Values estimated by a neural network for possibly hypothetical materials (not calculations).

## intermetallic CaSc₃Pd₈ (R3m)
ML-r²SCAN results
plasma frequency ωp: 3.38 eV

## intermetallic Ba₂AuCu₂ (R3̄m)
ML-r²SCAN+rVV10 results
plasma frequency ωp: 3.66 eV

## intermetallic FeCoAu (P6₃/mmc)
ML-r²SCAN results
plasma frequency ωp: 5.80 eV

## intermetallic Sc₃Ag₃In (Cmcm)
ML-r²SCAN results
plasma frequency ωp: 2.83 eV

## intermetallic Cu₃Ag₈Pd₁₀Pt₃ (Pmc2₁)
ML-r²SCAN results
ħω_p (r²SCAN): 4.44 eV

## intermetallic Hf₄AlBi₂ (I4/mcm)
ML-r²SCAN results
plasma frequency ωp: 2.34 eV

## Au₂ZnTe (gold zinc telluride) (P2₁/m)
ML-r²SCAN+rVV10 results
plasma frequency ωp: 3.91 eV

## Sr3GaIrO7 (Cm)
ML-r²SCAN results
ħω_p (r²SCAN): 1.22 eV

## Ca7In(VO3)6 (R-3)
ML-r²SCAN results
plasma frequency ωp: 0.60 eV

## intermetallic Y₂RhPd (Pmc2₁)
ML-r²SCAN results
plasma frequency ωp: 3.41 eV

## DyPdGa2 (Cmcm)
ML-r²SCAN results
plasma frequency ωp: 4.36 eV

## intermetallic Cu₁₃Al₃ (Amm2)
ML-r²SCAN results
plasma frequency ωp: 7.42 eV

## intermetallic Sc₃Ag₂Zn₂ (I4mm)
ML-r²SCAN results
plasma frequency ωp: 3.40 eV

## FeNi₉Sb₂ (iron nickel antimonide) (P4/mmm)
ML-r²SCAN results
plasma frequency ωp: 2.62 eV

## NbPt12Ge3 (P4/mmm)
ML-r²SCAN results
plasma frequency ωp: 2.18 eV

## intermetallic CeTiPt₂Ga₂ (P3̄m1)
ML-r²SCAN results
plasma frequency ωp: 3.13 eV